Machine-learning estimates for known or invented materials.

AsCo3F2Zn3(100) slab in No. 62 by ML-r2SCAN+rVV10 → E_vac − E_F 4.7 eV
HfSi(110) slab in No. 198 by ML-r²SCAN → E_vac − E_F 4.5 eV
AuPV(112) slab in No. 62 by ML-r²SCAN → E_vac − E_F 4.7 eV
O4SrTi5(011) slab in No. 47 by ML-r²SCAN → E_vac − E_F 3.0 eV